orthorhombic Ta₂NbZrRe₄ intermetallic [No. 38]; ML-DFT (r2SCAN); interband ε$_{2}$ at 1 eV: 38.5
La$_{8}$As$_{4}$P$_{3}$S [R$\bar{3}$m]; ML-DFT (r2SCAN); intensity reflection coefficient at 633 nm: 31.6 %